# Learned estimates of DFT results for known or invented materials (not first-principles results)

When a Sr-on-Ti antisite in TiSr4N4 [P-1] (in the growth that favours it most) is calculated with ML-r2SCAN with HSE06 band edges (remark: further charges may be stable), the formation energy with Fermi level in mid gap is 2.68 eV.
We ran ML-r2SCAN with HSE06's shift on amorphous Al0.43La0.36Hf0.21O1.605 (remark: a learned potential made the glass; this method failed a lab check) and found that its predicted Tauc gap is 5.74 eV.
We ran ML-r2SCAN meta-GGA on Zn12Ag3Te3Mo2O30 [P-1] and found that its shear modulus is 42.4 GPa.
We ran ML-r2SCAN meta-GGA on Rh/Ta site exchange in RhTa2Ti5 [Fmm2] (charge: 0) and found that its energy to exchange two nearby atoms is -0.01 eV.
When amorphous Ni73Al27 is calculated with ML-r2SCAN meta-GGA (remark: a learned potential made the glass), the density is 7.35 g/cm³.
We ran ML-r2SCAN+rVV10 on a film of MnAl(001) [P4/mmm] on BaZrO3(100) [Pm-3m], coincidence cell 4 (remark: this method failed a lab check) and found that its work of separation is 1.75 J/m².
When the (010) surface plane of BiGaSc2 [Cmcm] is calculated with ML-r2SCAN meta-GGA, the surface energy is 0.36 J/m².
We ran ML-r2SCAN+rVV10 on Sr2P2O7 [Pnma] and found that its shear modulus is 35.6 GPa.
We ran ML-HSE06 hybrid DFT on Ca5SrSe6 [R-3m] and found that its electronic permittivity is 4.90.
When a vanadium-on-Sn substitution in ilmenite-type SnCaO3 is calculated with ML-HSE06 hybrid DFT (remark: further charges may be stable), the transition level above valence band (+1/0) is 2.44 eV.
When Y4ZrGa4Ag [P21/m] is calculated with ML-r2SCAN meta-GGA, the energy of formation is -0.60 eV per atom.
When the (011) surface of KMgBO3 [P-1] is calculated with ML-r2SCAN meta-GGA, the ionization potential is 4.25 eV.
We ran ML-HSE06 hybrid DFT on amorphous In0.08Sb0.18Te0.39Se0.35 (remark: a learned potential made the glass) and found that its predicted gap without tail states is 1.36 eV.
We ran ML-r2SCAN meta-GGA on La2Ni3 in contact with ZnTe(001) and found that its interface energy is -1.42 J/m².
When the (100) surface plane of orthorhombic InYO3 is calculated with ML-r2SCAN meta-GGA, the surface energy is 1.32 J/m².
When the (210) surface of TlTaS3 [Pnma] (from the bulk band edges) is calculated with ML-r2SCAN meta-GGA, the ionization potential is 5.72 eV.
We ran ML-r2SCAN meta-GGA on amorphous Si0.75Y0.2Ti0.05O1.9 (remark: a learned potential made the glass) and found that its predicted gap with tail states is 3.75 eV.
When La2YFeO5Cl [P21/c] is calculated with ML-r2SCAN+rVV10, the energy of formation is -3.23 eV per atom.
When a Ga-on-Ge substitution in Sc2GeSe4 [C2/m] is calculated with ML-r2SCAN+rVV10 with HSE06 band edges (remark: further charges may be stable), the transition level above valence band (0/-1) is 0.40 eV.
We ran ML-r2SCAN+rVV10 on the TaS2–1L-SnO interface and found that its unrelaxed work of separation is 0.26 J/m².
When Ru2ZnAl3 [C2/m] is calculated with ML-r2SCAN meta-GGA, the predicted band gap is 0.00 eV.
We ran ML-r2SCAN+rVV10 with HSE06 band edges on Pnnm RuSb2(101) on R-3m Sb2Te3(0001) and found that its valence offset (film less substrate) is 0.10 eV.
When Se/Hg site exchange in HgNp6Se2 [P-62m] (charge: 0) is calculated with ML-r2SCAN+rVV10, the energy to exchange two nearby atoms is 1.06 eV.
We ran ML-r2SCAN meta-GGA on In4Nb5Ge2B6 [C2] and found that its resistivity at 300 K is 32.6 μΩ cm.
When amorphous Zn0.81Sn0.19O1.19 is calculated with ML-r2SCAN+rVV10 (remark: a learned potential made the glass), the Young's modulus is 102 GPa.
We ran ML-r2SCAN meta-GGA on TiNi in contact with CdSe(0001) and found that its interface energy is -0.18 J/m².
When amorphous Si0.52Y0.36Li0.12O1.64 is calculated with ML-r2SCAN with HSE06's shift (remark: a learned potential made the glass; this method failed a lab check), the predicted Tauc gap is 6.43 eV.
When the BaxCa1−xZrO3 (x = 0.5)/KNbO3 heterojunction, pseudomorphic on Ba0.5Pb0.5ZrO3(001) is calculated with an ML model of a dielectric-dependent hybrid with spin–orbit coupling (remark: this method failed a lab check), the hole barrier from the first layer into the second is -0.72 eV.
We ran ML-r2SCAN meta-GGA on the (112) surface plane of AlPd2Mg [P4/mmm] and found that its surface energy is 1.37 J/m².
When C17H18Br2N2O [C2/c] is calculated with ML-r2SCAN+rVV10, the bulk modulus is 12.0 GPa.
We ran ML-r2SCAN meta-GGA on the (11-20) surface plane of Ti7Cr14GeAu42 [P3m1] and found that its surface energy is 1.30 J/m².
We ran ML-r2SCAN meta-GGA on the (001) surface plane of Hg9Mg2Ba [I4_1/amd] and found that its surface energy is 0.44 J/m².